crystal	method	contact potential difference [eV]
HfTe2 (0001) with a TiIr3 (100) overlayer	ML-r2SCAN+rVV10	0.25
Fm-3m Ni(110) on P21/m MoTe2(001)	ML-r2SCAN+rVV10	-0.36
TiSi (210) with a ZrMo2 (100) overlayer	ML-r2SCAN+rVV10	-0.72
Zr (10-10) with a CaAg (010) overlayer, lattice match 2	ML-r2SCAN+rVV10	-1.06
P6/mmm FeSn(0001) on Pm-3m YZn(100)	ML-r2SCAN+rVV10	0.91
Cu3Sn (100) with a ZrSiSe (001) overlayer, lattice match 2	ML-r2SCAN+rVV10	0.18
VNi3 (101) with a TmAu (110) overlayer	ML-r2SCAN+rVV10	-1.04
ScS (100) with a ZrSi2 (010) overlayer	ML-r2SCAN+rVV10	1.90
Sb2Te (0001) with a Nb3B4 (001) overlayer	ML-r2SCAN+rVV10	-0.32
YPt2 (111) with a Pd2Si (10-10) overlayer	ML-r2SCAN+rVV10	0.72
NiGe (001) with a FeNi (101) overlayer	ML-r2SCAN+rVV10	0.42
P-3m1 Ta2C(0001) on P6/mmm LaZn5(11-21)	ML-r2SCAN+rVV10	0.98
Fd-3m NdPt2(100) on Pnma SrRuO3(010)	ML-r2SCAN+rVV10	-1.45
HfN (100) with a Zr (0001) overlayer	ML-r2SCAN+rVV10	2.18
I-4 Ti3Ge(101) on P-6m2 WN(0001)	ML-r2SCAN+rVV10	-1.61
P63/mmc Cr2AlC(0001) on P63/mmc Hf(10-11)	ML-r2SCAN+rVV10	0.69
B13C2 (0001) with a PdCoO2 (0001) overlayer, lattice match 2	ML-r2SCAN+rVV10	-0.58
SrMg (110) with a Zr5Si3 (10-10) overlayer	ML-r2SCAN+rVV10	0.79
Ag2F (01-11) with a CoGe (100) overlayer	ML-r2SCAN+rVV10	0.04
NiS (02-21) with a TaB2 (10-11) overlayer	ML-r2SCAN+rVV10	-0.92
LuPd (111) with a Pt (100) overlayer, lattice match 3	ML-r2SCAN+rVV10	2.33
Zr3Te (110) with a Nb3Ge (110) overlayer, lattice match 2	ML-r2SCAN+rVV10	0.26
LaZn5 (11-21) with a V3B4 (001) overlayer	ML-r2SCAN+rVV10	0.09
Ta2C (10-10) with a TaN (10-10) [P-6m2] overlayer, lattice match 2	ML-r2SCAN+rVV10	1.30